Q: What does ML-HSE06+SOC give for the InAs/Al₀.₇₅Ga₀.₂₅As₀.₀₆₂₅Sb₀.₉₃₇₅ heterojunction, coherently strained to (001)-oriented InAs (remark: this method failed a lab check)?
A: The electron barrier from the first layer into the second is 1.38 eV.

Q: What does ML-r²SCAN+rVV10 with HSE06 band edges give for AlGaAs₂ (112) [P4̄m2] [zincblende (110)] on BeSe (110) [F4̄3m]?
A: The valence offset (film less substrate) is 1.09 eV.